{"compound": "tetragonal Ca₄ZnGeTa₂O₁₂", "space_group": "I4₁/amd", "method": "ML-r2SCAN", "hole effective mass [m_e]": 1.6}
{"compound": "tetragonal Na₂Tl₂Sb₂O", "space_group": "I4/mmm", "method": "ML-r2SCAN", "bulk modulus B0 [GPa]": 30}